All results below come from a machine-learned surrogate that estimates what the named method would give; none is a calculation or measurement. Some random noise has been added.

Surrogate HSE06 | AlN with a vacancy on the N sublattice sitting right next to W at a site normally held by Al | pair binding energy (neutral charge states, negative if unbound) | 0.6 eV
In surrogate HSE06, the binding energy (separated minus paired, all defects neutral) associated with the 1NN complex of an interstitial Cu atom with an extra Zn atom between lattice sites in HfZrO4 is 0.52 eV.
The surrogate HSE06 pairing energy (isolated neutral defects minus neutral pair, positive if bound) for one Mn atom in an interstitial position and substitutional B on the N site on neighbouring sites in Si2N2O is about 4.9 eV.
Using surrogate HSE06, we find that the neutral complex binding energy for an empty W lattice site as a nearest neighbour of one La atom in place of a host W atom in monolayer WS2 is 1.61 eV.
The surrogate HSE06 defect-defect binding energy for a single Mn interstitial and the H-on-As substitution on neighbouring sites in zinc-blende GaAs (remark: all defects neutral) is about 2.39 eV.
The surrogate HSE06 number for the pairwise binding energy of the first-neighbour pair formed by Be occupying one Mo site and O occupying one S site in bulk 2H-MoS2 (remark: all defects neutral) is 0.9 eV.
This section concerns an adsorbed Cu atom and the Li_Mo substitutional defect side by side in monolayer MoS2 (remark: all defects neutral), whose defect-defect binding energy in surrogate HSE06 is about 2.5 eV.
The entry for a defect pair in SiC (F-43m) with the Nb_i defect next to an extra Cr atom between lattice sites records the surrogate HSE06 binding energy (separated minus paired, all defects neutral) as 3.21 eV.
When a complex of the Se-on-Mo substitution and Sr on the Te sublattice at nearest-neighbour separation in monolayer MoTe2 is treated with surrogate HSE06, the binding energy (separated minus paired, all defects neutral) is 2.0 eV.
Density functional theory with surrogate HSE06 puts the neutral binding energy (referenced to the two isolated neutral defects, positive if pairing is favoured) for the nearest-neighbour configuration of one vanadium atom in an interstitial position and the Cl_i defect in cubic BN at about 5.0 eV.
For the first-neighbour pair formed by a single As atom replacing N and the Hf_i defect in wurtzite GaN, the surrogate HSE06 neutral complex binding energy is 0.58 eV.
According to surrogate HSE06, the binding energy for the first-neighbour pair formed by a single Si atom replacing O and Be substituting for Sr in tetragonal SrTiO3 (remark: all defects neutral) equals 2.39 eV.
